ML estimates for possibly hypothetical materials:

ScTa4S8 (P63/mmc, #194), Sc–Ta antisite pair, charge: 0 | ML-r2SCAN | ΔE for site exchange of a nearby atom pair 2.07 eV
amorphous germanium-tellurium-selenium (38 at.% Ge, 34 at.% Te and 28 at.% Se) | ML-HSE06 (remark: a learned potential made the glass) | predicted energy gap excluding band tails 1.49 eV
Ac6GeAs2Se3 (R-3m, #166) | ML-r²SCAN+rVV10 | incompressibility 65 GPa
junction between Zn0.1875Cd0.8125Se and InAs0.1875P0.8125 grown on InP(110) | ML-HSE06 + SOC (remark: this method failed a lab check) | valence band offset Ev(Zn0.1875Cd0.8125Se) − Ev(InAs0.1875P0.8125) -0.42 eV
orthorhombic KO(110)/cubic AlP(110) heterointerface | ML-r²SCAN+rVV10 with HSE06 band edges | valence band offset Ev(KO) − Ev(AlP) -0.15 eV
two-layer CdIn2S4 | ML-r²SCAN+rVV10 (remark: this method failed a lab check) | reversible work of separation per unit interface area 0.435 J/m²
Sr4Ga4Mo3Se7O12 (P-1, #2), neutral V(Ga) defect, in the gallium-rich limit | ML-r2SCAN | formation enthalpy 4.55 eV
Hg(NO3)2 (Pa-3, #205) | ML-HSE06 | predicted Eg 4.07 eV
H29C24N13 (P21/c, #14), V(C) defect | ML-HSE06 (remark: further charges may be stable) | ε(+/0) − Ev 0.32 eV
aluminum arsenide (F-43m, #216), Al–As antisite pair, charge: 0 | ML-r²SCAN+rVV10 | ΔE for site exchange of a nearby atom pair 4.78 eV
Ga2S2ClF (Pna21, #33), (210) facet | ML-r²SCAN+U+rVV10 | surface energy per unit area 0.43 J/m²
amorphous P-Ga-Ge-O (cation ratio P:Ga:Ge = 58:30:12) | ML-r2SCAN (remark: a learned potential made the glass) | zero-frequency dielectric constant 5.70
Ca4YbO(YO3)3 (Cm, #8) | ML-HSE06 | predicted Eg 4.86 eV
GdMg4ScNiPt (P2/m, #10) | ML-r2SCAN | incompressibility 64 GPa
Ba3ScGaO6 (R-3c, #167) | ML-r2SCAN | mean linear CTE at room temperature 11.9 ppm/°C
Zr6Zn5In (Immm, #71) | ML-r2SCAN | predicted Eg 0.00 eV
YSc3TiPt (P-6m2, #187) | ML-r2SCAN (remark: without LO-TO splitting) | top zone-centre optical mode 242 cm^-1
SrMgVO4F (C2/c, #15) | ML-r2SCAN | ion-clamped dielectric constant 3.12
La3Bi3Ag4 (I-43d, #220) | ML-HSE06 | predicted Eg 0.65 eV
YMn4Fe8 (I4/mmm, #139), (100) facet | ML-r2SCAN | work function Φ 3.82 eV
amorphous Sn-Zn-In-Zr-O (cation ratio Sn:Zn:In:Zr = 62:18:16:4) | ML-r²SCAN+rVV10 (remark: a learned potential made the glass) | Young's modulus E 122 GPa
Na4Al3Ge3O12Np (P-43n), at 300 K | ML-r2SCAN | lattice thermal conductivity κ_pure of isotopically pure material 3.03 W/m·K
copper indium sulfide (I-42d, #122), Cu–In antisite pair, charge: 0 | ML-r2SCAN | ΔE for site exchange of a nearby atom pair 0.97 eV
monolayer PtS2/Mo(110) | ML-r²SCAN+rVV10 | work of separation without relaxation 2.34 J/m²